Formula; Symmetry; Case; Theory; Remark; Result
SbON; C2/m; (010) surface plane; ML-r²SCAN; -; filled surface states above valence top 0.322 eV
Ca5SnTe6; C2/m; -; ML-r2SCAN+rVV10; -; hydrostatic bulk modulus 43 GPa
CaS3O10; P21/c; C replacing O; ML-r2SCAN with HSE06 band edges; further charges may be stable; transition level below conduction band (+1/0) 4.69 eV
Sr2PtO4; Cmce; -; ML-r²SCAN; -; predicted gap slope with log volume -1.53 eV
CaLaRhPd; Amm2; -; ML-r²SCAN; -; resistivity times mean free path along best axis 50.2 ×10⁻¹⁶ Ω m²
BaThV2O8; P-3m1; -; ML-r²SCAN; -; electron mass (along c) 5.7 m_e
HfGeTe3; Pnma; -; ML-HSE; -; electronic polarisability 29.6 Å³ per formula unit
RbPb2TiCl8; P-1; -; ML-HSE; -; predicted band gap with spin-orbit coupling 2.66 eV